Neural-network predictions (not simulated directly)

According to ML-r2SCAN, Bi and Mg on each other's sites in Mg3Bi (Pm-3m) (charge: 0) has a ΔE for site exchange of a nearby atom pair of 1.2 eV.
At the ML-r2SCAN level, amorphous Hf16Ti10.1La8.7O65.2 (remark: a learned potential made the glass) shows a low-frequency dielectric constant of 23.
At the ML-HSE06 level, Al2TeO6 (#150) shows an estimated E_gap of 5.0 eV.
At the ML-r2SCAN level, amorphous Sn11.1Ta10.1In9.8Ga2.7O66.3 (remark: a learned potential made the glass) shows a low-frequency dielectric constant of 16.
At the ML-r2SCAN+rVV10 with HSE06 band edges level, Fm-3m DyH2(111) on Pmn21 Cu3AsS4(010) (remark: this method failed a lab check; 4f levels left out) shows a Schottky barrier Φ_n of 0.4 eV.
At the ML model of a dielectric-dependent hybrid+SOC level, the Ba0.5Pb0.5Hf0.75Sn0.25O3–Sr0.5Pb0.5Zr0.25Sn0.75O3 heterointerface, pseudomorphic on GdScO3(001) (remark: this method failed a lab check) shows a VBO (Ba0.5Pb0.5Hf0.75Sn0.25O3 relative to Sr0.5Pb0.5Zr0.25Sn0.75O3) of -0.1 eV.
According to ML-r2SCAN+U, Ca3Fe3Si2NbO14 (#150) has an E_f of -2.8 eV atom⁻¹.
According to ML-r2SCAN with HSE06's shift, amorphous Zn28.4La9.3Si6.7O55.7 (remark: a learned potential made the glass; this method failed a lab check) has an estimated Tauc-plot optical bandgap of 3.6 eV.
At the ML-r2SCAN+U level, Mo2Ce2NaFr4Cl18 (#160) shows a m_h of 19 m₀.
According to ML-r2SCAN with HSE06's shift, amorphous La93Hf7 oxynitride with 47% N (remark: a learned potential made the glass; this method failed a lab check) has an estimated Tauc-plot optical bandgap of 2.7 eV.
According to ML-r2SCAN, amorphous Si24.5Ta11O39.9N24.5 (remark: a learned potential made the glass) has a formation energy of -2.1 eV atom⁻¹.
At the ML-r2SCAN level, amorphous titanium-chromium-boron (91 at.% Ti, 4 at.% Cr and 5 at.% B) (remark: a learned potential made the glass) shows a material density of 4.7 g cm⁻³.
At the ML-HSE06+SOC level, the In0.25Ga0.75As0.0625Sb0.9375–In0.9375Al0.0625As0.9375Sb0.0625 heterointerface, pseudomorphic on InP(001) (remark: this method failed a lab check) shows a CBO (In0.9375Al0.0625As0.9375Sb0.0625 relative to In0.25Ga0.75As0.0625Sb0.9375) of -0.8 eV.
According to ML-r2SCAN, amorphous Mg33.1Ga13.8Sc2.5O36.4N14.2 (remark: a learned potential made the glass) has a formation energy of -2.1 eV atom⁻¹.
According to ML-r2SCAN+rVV10, amorphous Ga25.6Ge8.8Y3.8O61.8 (remark: a learned potential made the glass) has a tensile modulus of 103 GPa.
At the ML-r2SCAN level, the Rh15Pd3Nb6Zr4Sr2(0001) surface (#166) shows an E_ad of F using r²SCAN of -1.7 eV.